Estimated by a model fitted to DFT

TaSi2(10-11) (P6422) on top of Ta2B(101) (I4/mcm) / ML-r2SCAN+rVV10 / work of separation 4.6 J/m²
ZrO2(001) (P42/nmc) on top of CaGeN2(100) (I-42d) / ML-r2SCAN+rVV10 / work of separation 1.9 J/m²
MoN(10-10) (P63mc) on top of Pt(100) (Fm-3m) / ML-r2SCAN+rVV10 / work of separation 4.2 J/m²
SrAg5(0001) (P6/mmm) on top of AuSn4(001) (Ccce) / ML-r2SCAN+rVV10 / work of separation 1.4 J/m²
Ru(10-10) (P63/mmc) on top of Co(0001) (P63/mmc) / ML-r2SCAN+rVV10 / work of separation 4.9 J/m²
I-42d CuInSe2(110) on R-3m KTbS2(10-14) / ML-r2SCAN+rVV10 / work of separation 0.5 J/m²
B(10-11) (R-3m) on top of MgB4(100) (Pnma) / ML-r2SCAN+rVV10 / work of separation 2.5 J/m²
Hf5Te4(110) (I4/m) on top of CoSi2(111) (Fm-3m) / ML-r2SCAN+rVV10 / work of separation 1.5 J/m²
Sb(0001) (R-3m) on top of YCuS2(001) (Pnma) / ML-r2SCAN+rVV10 (remark: this method failed a lab check: work of separation) / work of separation 0.4 J/m²
P4/mmm MnAl(201) on P4/mmm NbIr(100) / ML-r2SCAN+rVV10 / work of separation 4.6 J/m²
CrO2(101) (P42/mnm) on top of TaC(100) (Fm-3m) / ML-r2SCAN+rVV10 / work of separation 2.2 J/m²
Sr3V2O8(0001) (R-3m) on top of GaP(110) (F-43m) / ML-r2SCAN+rVV10 / work of separation 0.4 J/m²